Nd16Te4S9O3 (P42/mnm)
functional: ML-DFT (r2SCAN)
intrinsic resistivity at 300 K: 73 μΩ·cm

Sc8Ti3Zn56Pd12 (P-3)
functional: ML-DFT-PBEsol
intrinsic resistivity at 300 K: 63 μΩ·cm